formula & functional & remark & formation energy relative to the pure elements [eV atom⁻¹] \\
\hline
melt-quenched amorphous AlSiOxNy (Al:Si = 52:48, O:N = 69:31) & ML-r2SCAN+rVV10 & a learned potential made the glass & -2.43 \\
amorphous La74Co17Ni5Si4 oxide & ML-r2SCAN+rVV10 & a learned potential made the glass & -3.33 \\
melt-quenched amorphous HfAlYLaOxNy (Hf:Al:Y:La = 43:31:15:11, O:N = 61:39) & ML-r2SCAN+rVV10 & a learned potential made the glass & -2.78 \\
melt-quenched amorphous Nb0.57Ti0.23Zr0.2O2.285 & ML-r2SCAN+rVV10 & a learned potential made the glass & -3.10 \\
amorphous Si62Al27C11 oxide & ML-r2SCAN+rVV10 & a learned potential made the glass & -2.93 \\
amorphous Ge36S32Te32 & ML-r2SCAN+rVV10 & a learned potential made the glass & -0.10 \\
melt-quenched amorphous Ta0.78Nb0.15La0.07O2.43 & ML-r2SCAN+rVV10 & a learned potential made the glass & -3.06 \\
melt-quenched amorphous In0.28C0.54H0.18 (ρ = 2.512 g/cm³) & ML-r2SCAN+rVV10 & a learned potential made the glass & 0.29 \\
amorphous Zr90N10 oxide & ML-r2SCAN+rVV10 & a learned potential made the glass & -3.52 \\
melt-quenched amorphous Bi0.85N0.05O0.03H0.07 (ρ = 1.472 g/cm³) & ML-r2SCAN+rVV10 & a learned potential made the glass & 0.05 \\
a-W0.63Co0.33P0.04 & ML-r²SCAN & a learned potential made the glass & 0.28 \\
amorphous Fe51Co24B19Mo6 & ML-r²SCAN & a learned potential made the glass & 0.05 \\
melt-quenched amorphous Si0.49B0.43P0.08O1.825 & ML-r2SCAN+rVV10 & a learned potential made the glass & -2.73 \\
amorphous Ge37Ba30W18Te15 oxide & ML-r2SCAN+rVV10 & a learned potential made the glass & -2.20 \\
melt-quenched amorphous Al0.13Te0.87 & ML-r2SCAN+rVV10 & a learned potential made the glass & -0.03 \\
melt-quenched amorphous Ge0.56Y0.34Si0.1O1.83 & ML-r2SCAN+rVV10 & a learned potential made the glass & -2.55 \\
amorphous S70La30 oxide & ML-r2SCAN+rVV10 & a learned potential made the glass & -2.42 \\
amorphous Al56Li29Hf15 oxynitride with 20% N & ML-r2SCAN+rVV10 & a learned potential made the glass & -2.73 \\
melt-quenched amorphous Si-H-C (17 at.% H and 7 at.% C, balance Si, ρ = 1.908 g/cm³) & ML-r2SCAN+rVV10 & a learned potential made the glass & 0.27 \\
melt-quenched amorphous W0.38Te0.34Ge0.28O2.38 & ML-r2SCAN+rVV10 & a learned potential made the glass & -1.77 \\
melt-quenched amorphous Zr0.52Ga0.27W0.12Zn0.09O1.895 & ML-r2SCAN+rVV10 & a learned potential made the glass & -2.90 \\
melt-quenched amorphous Ca0.24Fe0.2B0.17P0.39 & ML-r²SCAN & a learned potential made the glass & -0.48 \\
amorphous Ge29Sb28Se43 & ML-r2SCAN+rVV10 & a learned potential made the glass & -0.08 \\
melt-quenched amorphous As0.32Te0.24S0.44 & ML-r2SCAN+rVV10 & a learned potential made the glass & 0.01 \\